Compound	Symmetry	Theory	Result
nickel gallate	P2_1/m, No. 11	ML-r2SCAN+U	hole effective mass mh* 3.0 m_e
MgN4ReSc	Imma, No. 74	ML-r2SCAN meta-GGA	low-frequency dielectric constant 18